Surrogate-model predictions

Within estimated r2SCAN+rVV10, a tetragonal praseodymium oxychloride (001)/palmierite-type Ba3P2O8(0001) stack is found to have a W_sep of 0.24 J m⁻². Within estimated r2SCAN+rVV10, a cubic zinc aluminate (100)/cubic lead sulfide (100) stack is found to have a W_sep of 1.35 J m⁻². an A15 tungsten(111)/rhombohedral RbSmS2(0001) stack was studied in estimated r2SCAN+rVV10 (remark: this method failed a lab check: work of separation), where its W_sep equals 0.49 J m⁻². an orthorhombic silver thioarsenate (010)/rhombohedral KLaO2(0001) stack was studied in estimated r2SCAN+rVV10, where its W_sep equals 0.32 J m⁻². Within estimated r2SCAN+rVV10, Fm-3m Au(100) on Pm-3m TiIr3(110) is found to have a W_sep of 3.64 J m⁻². Within estimated r2SCAN+rVV10, Pbcn W2C(010) on Fm-3m Rh(111) is found to have a W_sep of 5.43 J m⁻². a cubic rhodium silicide (111)/orthorhombic Ca3SiO(110) stack was studied in estimated r2SCAN+rVV10 (remark: this method failed a lab check: work of separation), where its W_sep equals 2.48 J m⁻². a hexagonal niobium nitride (10-12)/face-centered cubic platinum(100) stack was studied in estimated r2SCAN+rVV10, where its W_sep equals 5.49 J m⁻². Within estimated r2SCAN+rVV10, an orthorhombic titanium digermanide (010)/cubic zinc telluride (111)B stack (remark: this method failed a lab check: work of separation) is found to have a W_sep of 0.77 J m⁻². Within estimated r2SCAN+rVV10, a cubic zinc aluminate (110)/B3 beryllium telluride (110) stack is found to have a W_sep of 1.55 J m⁻². a hexagonal magnesium(0001)/cubic ZrMo2(100) stack was studied in estimated r2SCAN+rVV10, where its W_sep equals 2.41 J m⁻². Within estimated r2SCAN+rVV10, a bcc chromium(110)/B1 magnesium oxide (100) stack (remark: this method failed a lab check: work of separation) is found to have a W_sep of 0.94 J m⁻². Within estimated r2SCAN+rVV10, a tetragonal yttrium disilicide (001)/cubic gallium phosphide (110) stack (remark: this method failed a lab check: work of separation) is found to have a W_sep of 1.06 J m⁻². Within estimated r2SCAN+rVV10, a monoclinic tantalum triselenide (10-2)/hexagonal Pt2Ge(10-10) stack is found to have a W_sep of 1.26 J m⁻². an orthorhombic iron monoboride (110)/hexagonal LaGa2(10-11) stack was studied in estimated r2SCAN+rVV10, where its W_sep equals 2.24 J m⁻². a cubic Sc3InN(100)/hexagonal scandium diboride (11-20) stack was studied in estimated r2SCAN+rVV10, where its W_sep equals 2.9 J m⁻².